# Approximate values from a learned model (not calculations)

trigonal ScZnMoW2N6 (space group P-3m1)
functional: ML-r2SCAN
energy gain of the FM state over the most stable alternative spin configuration: -2 meV per magnetic atom